Rough figures, taken from calculations and perturbed at random.

The short answer is that the approximate DFT-r2SCAN vacancy formation energy (E<sub>vf</sub>) for Ru migration by the vacancy mechanism in Au (Fm-3m, fcc, on Au's site, paired with a vacancy of Au) is 0.57 eV.
In this work, the binding energy (neutral pair from neutral constituents, isolated defects minus complex) for Bi on Ge's site next to interstitial O in diamond-cubic Ge (Fd-3m) at the approximate DFT-HSE06 level is 0.09 eV.
In the approximate DFT-r2SCAN description of Pt migration by the vacancy mechanism in W (Im-3m, bcc, on W's site, paired with a vacancy of W), the vacancy formation energy (E<sub>vf</sub>) is 3.76 eV.
Note that the approximate r2SCAN+rVV10 work of separation per unit area for the cubic BeS(110)/orthorhombic MoO<sub>3</sub>(100) interface is 0.27 J m⁻².
For the H<sub>i</sub>-Vac<sub>Ge</sub> associate in zinc-blende SiGe (F-43m, long-range-ordered alloy) (remark: v_Ge–H_i(+1) can rearrange into a lower defect; v_Ge–H_i(0) can rearrange into a lower defect; at or just beyond a band edge in HSE06), the donor level (+1/0) below E<sub>c</sub> expected from approximate DFT-HSE06 is about 1.11 eV.
For the GaP/Si(001) interface containing Cu interstitials (1.69×10¹⁴ cm⁻²), we find the approximate DFT-r2SCAN energy on the substitutional site in the first atomic layer of Si relative to the main interface site to be 0.02 eV.
Result for the cubic SnF<sub>3</sub>(111)/cubic Mg<sub>2</sub>Sn(111) interface, approximate r2SCAN+rVV10 with HSE06 band edges level, E<sub>c</sub>(SnF<sub>3</sub>) - E<sub>c</sub>(Mg<sub>2</sub>Sn): 0.5 eV.
The predicted E<sub>c</sub>(AlP<sub>0.125</sub>Sb<sub>0.875</sub>) - E<sub>c</sub>(InAs<sub>0.1875</sub>P<sub>0.6875</sub>Sb<sub>0.125</sub>) for the InAs<sub>0.1875</sub>P<sub>0.6875</sub>Sb<sub>0.125</sub>/AlP<sub>1−x</sub>Sb<sub>x</sub> (x = 0.875) interface, (001) orientation, at the in-plane lattice constant of InAs<sub>0.8125</sub>P<sub>0.1875</sub>, using approximate HSE06 + spin-orbit coupling, is about 0.98 eV.
For the peak energy of the highest guest-atom jump of Pd migration by the vacancy mechanism in W (Im-3m, bcc, on W's site, paired with a vacancy of W), approximate DFT-r2SCAN yields 0.9 eV.
For the binding energy (Ti<sub>Al</sub><sup>0</sup> + Zr<sub>Al</sub><sup>+1</sup> -> (Ti<sub>Al</sub>–Zr<sub>Al</sub>)<sup>+1</sup>, isolated defects minus complex) for the Zr<sub>Al</sub>-Ti<sub>Al</sub> associate in w-AlN, the approximate PBE0 value is about 0.55 eV.
Checked the approximate r2SCAN+rVV10 with HSE06 band edges E<sub>v</sub>(As<sub>2</sub>Se<sub>3</sub>) - E<sub>v</sub>(GaSb) for the monoclinic As<sub>2</sub>Se<sub>3</sub>(010)/cubic GaSb(110) interface and got about -1.0 eV.
The approximate DFT-r2SCAN upper-bound migration barrier for 2D percolation within the (2 0 -1) plane for Mn migration by the interstitial mechanism in Al2O3 (C2/m, θ-phase, charge 0, unpaired electrons: 3) is about 2.0 eV.
In the approximate r2SCAN (Ansatz, on VASP's structure) description of a-Ti<sub>0.50</sub>Si<sub>0.50</sub>/Si contact sample #1 with Si-site As in the film (site #8, neighbors 7 × Ti, 1 × Si), the segregation energy E<sub>seg</sub> from the bulk is about -1.2 eV.
Using approximate r2SCAN+rVV10 with HSE06 band edges, we find that the n-type Schottky barrier for orthorhombic Ni<sub>3</sub>B(011) on a rhombohedral RbTmO<sub>2</sub>(10-14) substrate (remark: this method failed a lab check: a barrier's change between two metals on one substrate; 4f levels left out) is about 1.8 eV.
With exchange and correlation described by approximate DFT-HSE06, the acceptor level (0/-1) below E<sub>c</sub> for Ti on Mg's site next to a vacancy of Mg in MgO (Fm-3m) is about 2.81 eV.
